Estimates, from a fitted model

# ML-estimated lattice constant a [Å]; ML-estimated Young modulus [GPa]
tetragonal Gd0.9Sm0.1Mn2Ge2 (I4/mmm) | 4.16 140
NaYbCl4 (I41/a) | 7.7 30
hexagonal Ba0.6Sr0.4MnO3 (P6_3/mmc) | 5.70 150
cubic Lu3La5O12 (Ia-3d) | 11.2 150
rhombohedral Zn3Bi2Te6 (R-3m) | 4.70 46
tetragonal EuSn2Rh2 (P4/nmm) | 4.42 90
cubic CsTaN2 (Fd-3m) | 7.4 90
tetragonal Ce4Ir (I4_1/amd) | 9.7 46
tetragonal TmCu2Si2 (I4/mmm) | 3.94 180
tetragonal LaAg0.3Au0.7Ge2 (P4/nmm) | 5.49 100
rhombohedral Cr2IrC (R3m) | 3.26 320
hexagonal NdMn6Sn4.4Ge1.6 (P6/mmm) | 5.44 120
Li2Ho5In9 (P4/nmm) | 8.0 80
cubic La2FeAsS7 (Fd-3m) | 11.4 63
hexagonal Sr4Fe3Si3O15 (P6_3/m) | 9.0 160
rhombohedral Rb5InPb7.6Rh0.4 (R-3m) | 12.2 22
tetragonal Sr2In (I4/mmm) | 8.7 28
cubic Nd4Mg0.2Sc0.8Os (F-43m) | 14.3 56
Ru0.1Fe1.9B (I4/mcm) | 5.96 300
tetragonal YFe3.39Al8.61 (I4/mmm) | 8.6 190
cubic Al0.848Ge0.164Ni0.909Ru0.079 (Pm-3m) | 6.29 200
tetragonal EuSbO4 (P4_2/mnm) | 6.5 180
tetragonal Sc15C19 (P-42_1c) | 6.9 210
K2PdI4 (P4/mmm) | 7.5 14